Rough figures, taken from calculations and perturbed at random.

At the approximate HSE06 level, the metastable (0/-) charge transition level below the CBM for the Al-F pair (Al_Si–F_O) in alpha-quartz silica (P3221) is -0.11 eV.
Question: For interstitial Au diffusion in AlAs (aluminum arsenide) (+1 charge state), what is the migration energy (Em) for three-dimensional transport in approximate HSE06? Answer: about 0.5 eV.
Within approximate HSE06, the segregation energy relative to bulk germanium for H_i at the Ge/Si(111) heterointerface (areal density 1.95 × 10¹⁴ cm⁻²) comes to about -0.02 eV.
If you need the unrelaxed separation energy per unit area for the Mo(110)/single-layer GaSe contact, approximate r2SCAN+rVV10 gives 0.86 J/m2.
The Schottky barrier height for electrons for TmAu(110)/CaPtO3(110) (remark: this method failed a lab check: a barrier's change between two metals on one substrate; 4f levels left out), according to approximate r2SCAN+rVV10 with HSE06 band edges, is about 1.9 eV.
